Approximate values: calculated results with some random noise added.

For Ti on Hf's site next to interstitial H in monoclinic HfO2 (P21/c), the pairing energy (> 0 is attractive) for neutral pair from neutral constituents at the approximate HSE06 hybrid DFT level of theory is 2.6 eV.
[approximate HSE06 hybrid DFT] The pairing energy (> 0 is attractive) for neutral pair from neutral constituents for the P-C pair (P_C–C_i) in cubic diamond (C) (remark: P_C–C_i(0) is lower with its parts further apart) is 3.6 eV.
Note that the approximate HSE06 hybrid DFT pairing energy (> 0 is attractive) for neutral pair from neutral constituents for the Ga-Ga pair (Ga_Al–Ga_Al) in theta-Al2O3 is about 0.03 eV.
Question: For the F-H pair (F_O–H_i) in monoclinic HfO2 (No. 14), what is the pairing energy (> 0 is attractive) for neutral pair from neutral constituents in approximate HSE06 hybrid DFT? Answer: about 3.5 eV.
Based on approximate HSE06 hybrid DFT, the pairing energy (> 0 is attractive) for neutral pair from neutral constituents for N on O's site next to interstitial H in HfO2 (Pca21) is estimated at 5.2 eV.
Applied to C on N's site next to C on N's site in beta-Si3N4 (P63/m), approximate HSE06 hybrid DFT gives the pairing energy (> 0 is attractive) for neutral pair from neutral constituents as about 1.8 eV.
When Ag on Zn's site next to interstitial H in zinc-blende ZnS (F-43m) is treated with approximate HSE06 hybrid DFT, the pairing energy (> 0 is attractive) for neutral pair from neutral constituents is 3.41 eV.
Approximate HSE06 hybrid DFT predicts the pairing energy (> 0 is attractive) for neutral pair from neutral constituents for the Zr-K pair (Zr_Si–K_i) in quartz (SiO2) (No. 154) to be about 0.81 eV.
According to approximate HSE06 hybrid DFT, the pairing energy (> 0 is attractive) for neutral pair from neutral constituents for the N-vacancy pair (N_O–V_Mg) in rock-salt MgO (remark: N_O–v_Mg can rearrange into a lower defect) equals 2.05 eV.
System: the F-vacancy pair (F_O–V_Sr) in tetragonal SrTiO3 (remark: sensitive to the host's soft mode; the perfect host can distort, which the reference lacks; the host may rearrange around v_Sr(0)); functional: approximate HSE06 hybrid DFT; pairing energy (> 0 is attractive) for neutral pair from neutral constituents: about 2.9 eV.
Note that the approximate HSE06 hybrid DFT pairing energy (> 0 is attractive) for neutral pair from neutral constituents for Ca on Ga's site next to Cd on Ga's site in wurtzite GaN (P63mc) is 0.2 eV.
Entry for the S-Zn pair (S_P–Zn_Ga) in zinc-blende GaP (No. 216): approximate HSE06 hybrid DFT pairing energy (> 0 is attractive) for neutral pair from neutral constituents = 2.7 eV.
Our approximate HSE06 hybrid DFT estimate of the pairing energy (> 0 is attractive) for neutral pair from neutral constituents for the Al-Al pair (Al_Zn–Al_Zn) in zinc-blende ZnTe is about 0.99 eV.
Here the pairing energy (> 0 is attractive) for neutral pair from neutral constituents for the Ga-Sn pair (Ga_Si–Sn_Si) in diamond cubic Si (No. 227) is given by approximate HSE06 hybrid DFT as about 0.12 eV.
We report the approximate HSE06 hybrid DFT pairing energy (> 0 is attractive) for neutral pair from neutral constituents for the F-Na pair (F_O–Na_Sr) in antiferrodistortive SrTiO3 (remark: sensitive to the host's soft mode; the perfect host can distort, which the reference lacks) as 3.42 eV.
The approximate HSE06 hybrid DFT data give the pairing energy (> 0 is attractive) for neutral pair from neutral constituents for the B-vacancy pair (B_Si–V_O) in sinoite (Si2N2O) as about 3.0 eV.
For a system consisting of the Na-vacancy pair (Na_Zn–V_S) in cubic ZnS, the approximate HSE06 hybrid DFT pairing energy (> 0 is attractive) for neutral pair from neutral constituents is 2.45 eV.
